Properties predicted by machine learning for possibly hypothetical materials.

When one titanium and one nickel atom with their lattice sites swapped in monoclinic ScTi<sub>3</sub>Ni<sub>2</sub>S<sub>8</sub> [C2/m, No. 12] (charge: 0) is calculated with ML-r²SCAN, the ΔE for site exchange of a nearby atom pair is 0.56 eV.
When amorphous As53La47 oxide is calculated with ML-r²SCAN (remark: a learned potential made the glass), the per-atom formation energy is -2.76 eV/atom.
We ran ML-r²SCAN on monoclinic Ba<sub>2</sub>Ag<sub>2</sub>Al<sub>3</sub> [C2/m, No. 12] and found that its Drude plasma energy ħΩ_p is 3.46 eV.
We ran ML-DD-r2SCANH with spin-orbit coupling on cubic ZnSc<sub>2</sub>O<sub>4</sub> [Fd-3m, No. 227] and found that its estimated bandgap energy is 6.01 eV.
We ran ML-r2SCAN and r2SCAN+rVV10 on monoclinic Mg<sub>2</sub>Cd<sub>2</sub>OSe<sub>3</sub> [C2, No. 5] and found that its static ε<sub>r</sub> is 8.8.
When the InP<sub>0.625</sub>As<sub>0.375</sub>/In<sub>0.5625</sub>Al<sub>0.375</sub>Ga<sub>0.0625</sub>As interface on GaAs(001) is calculated with ML-HSE06 + spin-orbit coupling (remark: this method failed a lab check), the band offset VBM(InAs<sub>0.375</sub>P<sub>0.625</sub>) − VBM(In<sub>0.5625</sub>Al<sub>0.375</sub>Ga<sub>0.0625</sub>As) is -0.02 eV.
We ran ML-r²SCAN on Mg3MoMn4 [P63mc] and found that its E<sub>f</sub> is 0.13 eV/atom.
We ran ML-r²SCAN on orthorhombic Sc<sub>4</sub>AuRhO [Cmcm, No. 63] and found that its estimated bandgap energy is 0.00 eV.
When the (11-2) surface of BaPd2BiSb [P21/m] is calculated with ML-r2SCAN+rVV10, the surface energy per unit area is 0.85 J m⁻².
When tetragonal Pb<sub>3</sub>SnSe<sub>4</sub> [I-42m, No. 121] is calculated with ML-r2SCAN+rVV10, the E<sub>f</sub> is -0.54 eV/atom.
We ran ML-r2SCAN+rVV10 with HSE06 band edges on Fm-3m LiBr(100) on R-3m NaErS2(10-14), fit 2 (remark: 4f levels left out) and found that its band offset VBM(LiBr) − VBM(NaErS<sub>2</sub>) is -1.15 eV.
When a W(110) coating on GaN(10−10) (wurtzite structure) is calculated with ML-r2SCAN+rVV10 (remark: this method failed a lab check), the work of separation W<sub>sep</sub> is 3.00 J m⁻².